Approximate values from a learned model for real and hypothetical materials

[ML-DFT-r2SCAN] (101)-oriented CdF4Na2 surface (#74): ionization potential = 6.6 eV
[ML-DFT-r2SCAN] (100)-oriented AgBr6Cs2Ga surface (#225): ionization potential = 5.7 eV
[ML-r2SCAN+rVV10] (001)-oriented CsS4Y surface (#125): ionization potential = 1.2 eV
[ML-r2SCAN+rVV10] (105)-oriented chalcopyrite zinc germanium nitride surface: ionization potential = 5.8 eV